Surrogate-model predictions

compound	method	work of separation (WoS) [J m⁻²]
P6/mmm YB2(10-11) on Pnnm NiSb2(010)	ML-r2SCAN+rVV10	1.7